Rough figures, taken from calculations and perturbed at random

approximate DFT-HSE06 run on diamond cubic elemental silicon in Fd-3m, cubic, carbon-carbon pair (C(i)–C(i)) finished: E_bind (> 0 is attractive) for C(i)⁻¹ + C(i)⁰ -> (C(i)–C(i))⁻¹ = 2.63 eV
approximate DFT-HSE06 run on alpha-aluminium oxide, carbon-silicon pair (CO–SiAl) finished: E_bind (> 0 is attractive) for C(O)⁻² + Si(Al)⁻¹ -> (C(O)–Si(Al))⁻³ = 1.2 eV
approximate DFT-HSE06 run on CuAu-type In0.5Ga0.5As, sulfur-vacancy pair (SAs–VAs), alloy in an ordered configuration finished: E(+2/0) - E_VBM = 0.48 eV
approximate DFT-r2SCAN run on hexagonal lanthanum(III) oxide in P-3m1, trigonal, C(i) diffusion, 2- charge state finished: migration barrier in the (0 0 1) plane = 2.22 eV
approximate DFT-HSE06 run on monoclinic HfO2 in P21/c, C on O's site next to Y on Hf's site finished: E(0/-2) - E_VBM = 3.15 eV
approximate DFT-HSE06 run on 4H-SiC in P63mc, Cl on C's site next to a vacancy of C (remark: Cl_C–v_C(0) has rearranged away from the named sites; Cl_C–v_C(-1) has rearranged away from the named sites) finished: E_CBM - E(0/-1) = 0.55 eV
approximate DFT-HSE06 run on monoclinic gallia, silicon-zirconium pair (SiGa–ZrGa) finished: E_bind (> 0 is attractive) for neutral pair from neutral constituents = -0.05 eV
approximate DFT-HSE06 run on wurtzite GaN in P63mc, Be on Ga's site finished: E(0/-1) - E_VBM = 0.11 eV
approximate DFT-r2SCAN run on ordered zinc-blende Si0.5Ge0.5 in F-43m, cubic, Be(i) diffusion, 2+ charge state finished: migration barrier for 3D diffusion = 0.12 eV
approximate DFT-HSE06 run on cubic zinc(II) selenide, aluminum-nitrogen pair (AlZn–NSe) finished: E_bind (> 0 is attractive) for neutral pair from neutral constituents = 3.58 eV
approximate DFT-HSE06 run on monoclinic ZrO2 in P21/c, Nb on Zr's site next to interstitial F (remark: Nb_Zr–F_i can rearrange into a lower defect; the host may rearrange around F_i(0); F_i can rearrange into a lower defect) finished: E_bind (> 0 is attractive) for neutral pair from neutral constituents = 2.86 eV
approximate DFT-HSE06 run on BN (boron nitride) in F-43m, cubic, carbon-oxygen pair (CB–ON) (remark: C_B–O_N(-3) has rearranged away from the named sites; some electrons of C_B–O_N(-3) may be the host's own) finished: E(-1/-3) - E_VBM = 6.01 eV